Machine-learning estimates for possibly hypothetical materials (not first-principles results)

1. C₂H₈Cl₂SnN₄O₂ (space group Iba2, orthorhombic): ML-r2SCAN+rVV10 (remark: without LO-TO splitting) maximum zone-center phonon frequency (no LO-TO splitting) 3775 cm⁻¹
2. Y₄Ge₂N (space group I4/mmm, tetragonal): ML-r2SCAN meta-GGA E_f -1.15 eV atom⁻¹
3. CsAc(SO₄)₂ (space group P2₁/m, monoclinic): ML-r2SCAN meta-GGA G 15.3 GPa
4. amorphous La83Si17 oxynitride with 41% N: ML-r2SCAN with HSE06's shift (remark: a learned potential made the glass; this method failed a lab check) predicted Tauc-plot optical bandgap 3.07 eV
5. BiB3O6 (space group C2): ML-r2SCAN meta-GGA electronic dielectric permittivity εel (r2SCAN meta-GGA) 3.29
6. a-Al₂O₃-GeO₂-Na₂O (molar ratio 53.6:40:6.4): ML-r2SCAN meta-GGA (remark: a learned potential made the glass) static dielectric constant ε0 8.6
7. Ba₉Cu₆Sb₅As₅ (space group Cmce, orthorhombic): ML-HSE06 hybrid DFT predicted band gap 0.26 eV
8. amorphous In58Ti25Ge17 oxide: ML-r2SCAN meta-GGA (remark: a learned potential made the glass) static dielectric constant ε0 16.9
9. amorphous Sb14Si22Se45Te19: ML-r2SCAN with HSE06's shift (remark: a learned potential made the glass; this method failed a lab check) predicted Tauc-plot optical bandgap 1.52 eV
10. Sn (space group I4₁/amd, tetragonal), dilute Ag solute: ML-r2SCAN meta-GGA solution energy E_sol (elemental solute reference) 0.42 eV
11. magnesium strontium titanium oxide (MgSrTi₂O₆) (space group R3, rhombohedral), temperature: 300 K: ML-r2SCAN meta-GGA lattice contribution to thermal conductivity in the isotopically pure limit 5.0 W/m·K
12. potassium tungsten fluoride (K₂WF₆) (space group P3̄m1, trigonal): ML-r2SCAN+U E_f -2.96 eV atom⁻¹